Surrogate-model predictions

Co (0001)/Ni₂Si (101) (Co2Si structure) stack
functional: ML-r²SCAN+rVV10
remark: this method has passed no lab check, and failed one on pairs that react
work of separation W_sep: 4.16 J/m2